Machine-learning estimates, not calculations

{"compound": "Pm-3m LaB6(111) on P63/mmc Cr2AlC(0001)", "method": "estimated r2SCAN+rVV10", "work of separation [J/m²]": 4.33}
{"compound": "Pd(100)/PbZrO₃(001)", "method": "estimated r2SCAN+rVV10", "remark": "this method failed a lab check: work of separation", "work of separation [J/m²]": 1.49}
{"compound": "Fm-3m Ni(110) on Pnma Ca3AsN(100)", "method": "estimated r2SCAN+rVV10", "remark": "this method failed a lab check: work of separation", "work of separation [J/m²]": 1.48}
{"compound": "CuS₂(100)/Sr₂Nb₂O₇(010)", "method": "estimated r2SCAN+rVV10", "remark": "this method failed a lab check: work of separation", "work of separation [J/m²]": 0.36}
{"compound": "AuSn(10-10)/MoSe₂(0001)", "method": "estimated r2SCAN+rVV10", "remark": "this method failed a lab check: work of separation", "work of separation [J/m²]": 0.46}
{"compound": "Ni(001) on SrVO3(110) (cubic perovskite structure)", "method": "estimated r2SCAN+rVV10", "remark": "this method has passed no lab check, and failed one on pairs that react", "work of separation [J/m²]": 1.81}
{"compound": "ZrMo₂(110)/TaB₂(0001)", "method": "estimated r2SCAN+rVV10", "work of separation [J/m²]": 5.03}
{"compound": "YNi₂(111)/Li(110)", "method": "estimated r2SCAN+rVV10", "work of separation [J/m²]": 1.79}
{"compound": "Fm-3m Rh(100) on I4/mmm Rb2CaH4(001)", "method": "estimated r2SCAN+rVV10", "remark": "this method failed a lab check: work of separation", "work of separation [J/m²]": 1.15}
{"compound": "P-31c Ti6O(0001) on Pnma BaI2(001)", "method": "estimated r2SCAN+rVV10", "remark": "this method failed a lab check: work of separation", "work of separation [J/m²]": 1}
{"compound": "Cmcm HfSi2(021) on P-43m Cu3NbSe4(110)", "method": "estimated r2SCAN+rVV10", "remark": "this method failed a lab check: work of separation", "work of separation [J/m²]": 1.11}
{"compound": "P-62m TaN(10-10) on C2/m MnPS3(001)", "method": "estimated r2SCAN+rVV10", "remark": "this method failed a lab check: work of separation", "work of separation [J/m²]": 1.83}
{"compound": "Ti(0001) in contact with baddeleyite-structured HfO₂(111)", "method": "estimated r2SCAN+rVV10", "remark": "this method failed a lab check: a work of adhesion's change between two substrates", "work of separation [J/m²]": 2.78}
{"compound": "Fm-3m ThSe(100) on P-3m1 MgAl2C2(0001)", "method": "estimated r2SCAN+rVV10", "remark": "this method failed a lab check: work of separation", "work of separation [J/m²]": 0.9}
{"compound": "1T'-MoTe₂(001)/YPO₄(100)", "method": "estimated r2SCAN+rVV10", "remark": "this method failed a lab check: work of separation", "work of separation [J/m²]": 0.37}
{"compound": "P63/mmc V2AlC(0001) on P63/mmc LaSeF(0001)", "method": "estimated r2SCAN+rVV10", "remark": "this method failed a lab check: work of separation", "work of separation [J/m²]": 1.27}
{"compound": "Ni(001) in contact with β-gallia-structured Al₂O₃(100)", "method": "estimated r2SCAN+rVV10", "remark": "this method failed a lab check: a work of adhesion's change between two substrates", "work of separation [J/m²]": 0.9}
{"compound": "SiTe₂(0001)/TlCl(110)", "method": "estimated r2SCAN+rVV10", "remark": "this method failed a lab check: work of separation", "work of separation [J/m²]": 0.3}
{"compound": "LaTaO₄(100)/ZnSe(110)", "method": "estimated r2SCAN+rVV10", "work of separation [J/m²]": 0.77}
{"compound": "P4mm BaTiO3(110) on Cmcm Ca3VN3(001)", "method": "estimated r2SCAN+rVV10", "work of separation [J/m²]": 1.81}
{"compound": "KLaTe₂(11-20)/Tb₂O₂Te(103)", "method": "estimated r2SCAN+rVV10", "work of separation [J/m²]": 0.61}
{"compound": "Ni(111) in contact with Mo₂C(110)", "method": "estimated r2SCAN+rVV10", "remark": "this method has passed no lab check, and failed one on pairs that react", "work of separation [J/m²]": 3.94}
{"compound": "V₂C(110)/WC(11-20)", "method": "estimated r2SCAN+rVV10", "work of separation [J/m²]": 5.13}
{"compound": "Zr(0001)/SiC(111)A [F-43m]", "method": "estimated r2SCAN+rVV10", "remark": "this method failed a lab check: work of separation", "work of separation [J/m²]": 5.26}
{"compound": "C2/m HgCdO2(010) on P63/mmc LiNbO2(0001)", "method": "estimated r2SCAN+rVV10", "work of separation [J/m²]": 1.21}
{"compound": "Zn(10-10)/AlSb(110)", "method": "estimated r2SCAN+rVV10", "remark": "this method failed a lab check: work of separation", "work of separation [J/m²]": 0.79}
{"compound": "MgAu(110)/NbAs₂(20-1)", "method": "estimated r2SCAN+rVV10", "work of separation [J/m²]": 1.82}
{"compound": "Ce(001) in contact with quartz-structured SiO₂(0001)", "method": "estimated r2SCAN+rVV10", "remark": "this method failed a lab check: a work of adhesion's change between two substrates", "work of separation [J/m²]": 0.4}
{"compound": "Ru(0001) on YAlO3(010) (orthorhombic perovskite structure)", "method": "estimated r2SCAN+rVV10", "remark": "this method failed a lab check: a work of adhesion's change between two substrates", "work of separation [J/m²]": 2.31}
{"compound": "Sr₂NBr(0001)/SrCaGe(001)", "method": "estimated r2SCAN+rVV10", "work of separation [J/m²]": 0.43}
{"compound": "Fm-3m MgO(100) on I-42d AgAlTe2(110)", "method": "estimated r2SCAN+rVV10", "work of separation [J/m²]": 0.35}
{"compound": "PdCu₃(111)/Ru₇B₃(10-10)", "method": "estimated r2SCAN+rVV10", "work of separation [J/m²]": 3.82}